According to ML-r2SCAN+rVV10, amorphous In61Sn18Se21 (remark: a learned potential made the glass) has an elastic modulus (E) of 38.5 GPa.
According to ML-r²SCAN, Zr68B29P3 glass (remark: a learned potential made the glass; the modulus is about 15% above a fully relaxed glass's) has an elastic modulus (E) of 113 GPa.
According to ML-r²SCAN, Ni53Co26Zr21 glass (remark: a learned potential made the glass; the modulus is about 15% above a fully relaxed glass's) has an elastic modulus (E) of 124 GPa.
According to ML-r2SCAN+rVV10, amorphous (Ta2O5)0.619(La2O3)0.15(ZnO)0.142(SnO2)0.088 (remark: a learned potential made the glass) has an elastic modulus (E) of 91 GPa.
At the ML-r2SCAN+rVV10 level, amorphous C55Ga45 oxynitride with 65% N (remark: a learned potential made the glass) shows an elastic modulus (E) of 101 GPa.
According to ML-r2SCAN+rVV10, amorphous Te2Se98 (remark: a learned potential made the glass) has an elastic modulus (E) of 11.5 GPa.
At the ML-r2SCAN+rVV10 level, amorphous Al0.73Sr0.17Y0.1O0.693N0.481 (remark: a learned potential made the glass) shows an elastic modulus (E) of 135 GPa.
At the ML-r2SCAN+rVV10 level, amorphous Mg48Ge28S15Al9 oxide (remark: a learned potential made the glass) shows an elastic modulus (E) of 93 GPa.
According to ML-r2SCAN+rVV10, amorphous (PbO)0.58(SiO2)0.301(La2O3)0.036(WO3)0.083 (remark: a learned potential made the glass) has an elastic modulus (E) of 38.5 GPa.
According to ML-r2SCAN+rVV10, amorphous Zn35Te65 (remark: a learned potential made the glass) has an elastic modulus (E) of 27.9 GPa.
At the ML-r2SCAN+rVV10 level, a-Ba–P–O (41.9 at.% Ba, 4.7 at.% P and 53.5 at.% O) (remark: a learned potential made the glass) shows an elastic modulus (E) of 37.9 GPa.
At the ML-r2SCAN+rVV10 level, amorphous Si26B17C57 (at.%, density 2.099 g/cm³) (remark: a learned potential made the glass) shows an elastic modulus (E) of 174 GPa.